Surrogate-model predictions

[ML-predicted DFT-HSE06] ZrO2 [P21/c], Be migration by the vacancy mechanism, monoclinic, on Zr's site, paired with a vacancy of Zr, charge -6: migration barrier = 1.89 eV